Estimated by a model fitted to DFT

## α-Al2O3, F on O's site next to interstitial Be
ML-predicted HSE06 results
remark: shallow levels aren't counted
ε(+3/+1) − E_V: 5.24 eV

## β-Si3N4, I on N's site next to O on N's site
surrogate HSE06 results
neutral complex dissociation energy: 1.2 eV

## 4H-SiC in #186, diffusion of C-site vanadium via C vacancies, singly negative
ML-estimated DFT-r2SCAN results
migration barrier: 4.09 eV

## monoclinic HfO2, single B atom replacing Hf and one C atom in place of a host Hf atom on neighbouring sites
estimated HSE06 results
remark: shallow levels aren't counted
position of the 0/-1 level above the VBM: 1.29 eV

## monoclinic ZrO2, K on Zr's site next to P on O's site
surrogate HSE06 results
fixed-charge binding energy for K_Zr(-3) + P_O(+1) → K_Zr–P_O(-2): 1.62 eV

## monoclinic Ga2O3, substitutional Zr on the Ga site paired with B at a site normally held by Ga at nearest-neighbour distance
ML-HSE06 results
remark: shallow levels aren't counted
+2/+1 level below the conduction band minimum: 3.89 eV

## diamond cubic Si in Fd-3m, extra K atom between lattice sites and the Au_Si substitutional defect side by side
ML-estimated HSE06 results
binding energy at E_F = mid-gap: 0.6 eV

## wurtzite BeO, oxygen vacancy paired with a carbon atom at an interstitial site
ML-HSE06 results
fixed-charge binding energy for v_O(0) + C_i(0) → v_O–C_i(0): 3.1 eV

## zinc-blende GaAs, complex of Al on the Ga sublattice and one N atom in place of a host As atom at nearest-neighbour separation
estimated HSE06 results
binding energy of the neutral pair: 0.27 eV

## GaN in P63mc, interstitially diffusing Sc with charge +3, wurtzite
ML-predicted r2SCAN results
diffusion barrier: 1.56 eV

## zinc-blende InP, Na_In-P_In pair
estimated HSE06 results
binding energy (Fermi level at the valence band's top): 0.92 eV

## HfZrO4 in Pc, As on O's site next to In on Hf's site, an ordered alloy
ML-estimated HSE06 results
remark: shallow levels aren't counted
transition level for +4/+2 relative to the VBM: 1.99 eV

## BN in F-43m, first-neighbour pair formed by the Li interstitial and substitutional C on the N site
estimated HSE06 results
charge-conserving binding energy for C_N(0) + Li_i(+1) → C_N–Li_i(+1): 0.5 eV

## wurtzite AlN in P63mc, Hf substituting for Al immediately neighbouring Nb at a site normally held by Al
ML-estimated HSE06 results
binding energy for E_F pinned at mid-gap: -0.47 eV